- 1L Sb₂Te₃ on a NbSe₂ electrode: ML-r2SCAN+rVV10 with HSE06 band edges (remark: this method failed a lab check) n-type Schottky barrier 0.55 eV
- 1L α-In₂Se₃ (tetrahedral In down) on a Fe(110) electrode: ML-r2SCAN+rVV10 with HSE06 band edges (remark: this method failed a lab check) n-type Schottky barrier 0.36 eV
- 1L ZrS₃ on a Pd(100) electrode: ML-r2SCAN+rVV10 with HSE06 band edges (remark: this method failed a lab check) n-type Schottky barrier 0.46 eV
- 1L WSe₂ on an Au(100) electrode: ML-r2SCAN+rVV10 with HSE06 band edges (remark: this method failed a lab check) n-type Schottky barrier 0.93 eV